Task: estimate the ML-DFT (r2SCAN) result for AuFe₄Zr₅ (P4/mmm, #123).
Answer: plasma energy 3.5 eV

Q: What does ML-DFT (r2SCAN) give for SmReCo (Pm)?
A: The plasma energy is 2.2 eV.